crystal	symmetry	theory	remark	result
Sr5Al5Sn	#187	ML-DFT (r2SCAN)	-	plasma frequency 2.34 eV
a-HfO2/BaPb interface	-	ML-DFT (r2SCAN)	a learned potential made the glass	unrelaxed work of separation 1.86 J/m²
K0.5Na0.5TaO3/NaTaO3 on NaTaO3(001)	-	an ML model of a dielectric-dependent hybrid + spin-orbit coupling	this method failed a lab check	hole barrier from the first layer into the second 0.16 eV
SrCa5V10O24	C2	ML-DFT (r2SCAN)	-	plasma frequency 0.56 eV
Zr2InBi2 (201) surface	#127	ML-DFT (r2SCAN)	-	adsorption energy of OOH by r2SCAN 2.05 eV
In0.125Al0.1875Ga0.6875N/In0.125Al0.375Ga0.5N heterostructure, pseudomorphic on GaN(0001)	-	ML-HSE06 + spin-orbit coupling	this method failed a lab check	electron barrier from the first layer into the second 0.20 eV
AlTi6O4N4	#2	ML-DFT (r2SCAN)	-	formation energy -2.43 eV per atom
Cu2AsF (10-12) surface	#194	ML-r²SCAN+rVV10	-	surface energy 0.53 J/m²